Estimated by a model fitted to DFT

[ML-HSE06] Hf0.5Zr0.5O2 in hafnia's polar orthorhombic form, with Hf and Zr in alternate (001) planes, Mg on the Hf sublattice adjacent to the V_Hf defect (remark: shallow levels aren't counted): ε(-2/-3) − E_V = 2.03 eV
[surrogate HSE06] alpha-quartz SiO2, F substituting for O paired with interstitial Li (remark: shallow levels aren't counted): location of ε(0/-2) above the valence band edge = 7.66 eV
[ML-estimated HSE06] wurtzite AlN (P63mc), P_Al-Zr_Al pair (remark: shallow levels aren't counted): transition level above valence band (+1/0) = 4.29 eV
[surrogate HSE06] beta-Si3N4, Zr occupying one Si site paired with the In_Si substitutional defect at nearest-neighbour distance (remark: shallow levels aren't counted): ε(-1/-2) referenced to the valence band edge = 4.94 eV
[ML-HSE06] BN (F-43m), Hf at a site normally held by B as a nearest neighbour of the B_i defect (remark: shallow levels aren't counted): -1/-2 level relative to the VBM = 5.6 eV
[surrogate HSE06] m-HfO2, As on O's site next to Na on Hf's site (remark: shallow levels aren't counted): transition level above valence band (0/-2) = 3.04 eV